Estimated by a model fitted to DFT

HfO2 (Pca21), one Al atom in place of a host Hf atom as a nearest neighbour of one Mn atom in place of a host Hf atom by ML-HSE06 => binding energy when E_F lies at the conduction band's bottom -0.17 eV
C (Fd-3m), Na on C's site next to a vacancy of C by estimated HSE06 => pair binding energy at total charge -3 7.27 eV